Predictions of a model fitted to DFT (not simulated directly)

ML-r2SCAN+rVV10 run on K2AuCl4 (space group P4/mmm) finished: modulus of rigidity (G) = 8.4 GPa
ML-r²SCAN run on ScMnPt2 (space group Pmmm), (110) surface finished: surface energy σ = 1.47 J/m²
ML-r²SCAN run on non-crystalline Zn0.63Hf0.37O1.37 (remark: a learned potential made the glass) finished: static dielectric constant ε0 = 16.1
ML-r2SCAN+rVV10 run on Cmcm ScGe2(010) on P4/nmm BiOBr(001) (remark: this method failed a lab check) finished: work per unit area to separate the interface into two free surfaces = 0.66 J/m²